Estimates, from a fitted model

Table 1. Selected properties of N₂H₈PtI₆. ML-estimated index of refraction: 2.4
Table 1. Selected properties of NdO₀.₀₄₈N₀.₉₁₂. ML-estimated index of refraction: 2.8
Table 1. Selected properties of RbCr₂InO₈. ML-estimated index of refraction: 1.9
Table 1. Selected properties of Cd₂SO₄. ML-estimated index of refraction: 1.9